Approximate values from a learned model for possibly hypothetical materials (not first-principles results):

With ML-DFT-r2SCAN, we obtain for ZrNH in No. 65 a mh* of 0.5 mₑ.
With ML-DFT-r2SCAN, we obtain for melt-quenched amorphous Al₀.₄₈Zr₀.₃Sr₀.₂₂O₁.₅₄ (remark: a learned potential made the glass) a ΔEf of -3.3 eV/atom.
With ML-r²SCAN+rVV10, we obtain for melt-quenched amorphous Sn₀.₆W₀.₂Hf₀.₁₅In₀.₀₅O₂.₁₇ (remark: a learned potential made the glass) a ρ of 7.0 g/cm3.
Calculations on a (103)-oriented SrRh₄Zn₈ surface in No. 139 with ML-DFT-r2SCAN yield a surface energy γ of 1.3 J/m^2.
With an ML model of a dielectric-dependent hybrid+SOC, we obtain for the interface of BaHf₀.₇₅Ti₀.₂₅O₃ with Sr₀.₅Pb₀.₅HfO₃ on a (001) BaSn₀.₅Ti₀.₅O₃ substrate (remark: this method failed a lab check) a valence band offset Ev(BaHf₀.₇₅Ti₀.₂₅O₃) − Ev(Sr₀.₅Pb₀.₅HfO₃) of -1.0 eV.
With ML-r²SCAN+rVV10, we obtain for melt-quenched amorphous hafnium silicon zirconium magnesium oxynitride (Hf₀.₃₇Si₀.₂₈Zr₀.₁₈Mg₀.₁₇O₀.₇₃₂N₀.₇₃₂) (remark: a learned potential made the glass) a ρ of 6.4 g/cm3.
Calculations on NaCd6AlGe3O13(OH)F in P-1 with ML-DFT-r2SCAN yield an estimated bandgap of 2.1 eV.
Calculations on a-Ti₀.₉Zr₀.₁O₁.₇₁N₀.₁₉ on top of GaN with ML-r²SCAN with hybrid band edges (remark: a learned potential made the glass; this method failed a lab check) yield a ΔEc (Ti₀.₉Zr₀.₁O₁.₇₁N₀.₁₉ minus GaN) of 0.4 eV.
With ML-r²SCAN+D3, we obtain for melt-quenched amorphous S₀.₆₃Ge₀.₃₁Sb₀.₀₆ (remark: a learned potential made the glass) an estimated band gap Eg excluding band-tail states of 2.2 eV.
Calculations on ordered Hg₀.₅Zn₀.₅P₇ in No. 62 with ML-DFT-r2SCAN yield a κL (avg., isotopically pure, 300 K, r2SCAN-BTE) of 2.3 W/(m K).
With ML-DFT-r2SCAN, we obtain for YLaGa₄Ge₂ in No. 166 an intrinsic resistivity at 300 K of 35 uOhm cm.
Calculations on a (111)-oriented Cr₃Fe₅ surface in No. 115 with ML-DFT-r2SCAN yield a vacuum work function of 4.2 eV.